# Estimates from a network trained on simulations for known or invented materials

LiZn3AgPd2 in Fm-3m
functional: ML-r2SCAN
optical absorption per unit volume of a small spherical particle in water between 700 and 1350 nm: 1.52 μm²/μm³

Nb2Ni8Sn5Ge8 in Pm, #6
functional: ML-r2SCAN
optical absorption per unit volume of a small spherical particle in water between 700 and 1350 nm: 4.16 μm²/μm³

Zr8Ga2P in P42/n
functional: ML-r2SCAN
optical absorption per unit volume of a small spherical particle in water between 700 and 1350 nm: 4.82 μm²/μm³

Ti3Mn8Al in P3m1, #156
functional: ML-r2SCAN
optical absorption per unit volume of a small spherical particle in water between 700 and 1350 nm: 3.50 μm²/μm³

ordered Sr1.2Ca1.8AgAu2 in Cmmm, #65
functional: ML-r2SCAN
optical absorption per unit volume of a small spherical particle in water between 700 and 1350 nm: 5.96 μm²/μm³

Ni3WZr3 in P-3m1, #164
functional: ML-r2SCAN
optical absorption per unit volume of a small spherical particle in water between 700 and 1350 nm: 4.45 μm²/μm³

HfIr5La2 in I4/mmm, #139
functional: ML-r2SCAN
optical absorption per unit volume of a small spherical particle in water between 700 and 1350 nm: 3.65 μm²/μm³

BaCoIrAs2 in Imma, #74
functional: ML-r2SCAN
optical absorption per unit volume of a small spherical particle in water between 700 and 1350 nm: 7.18 μm²/μm³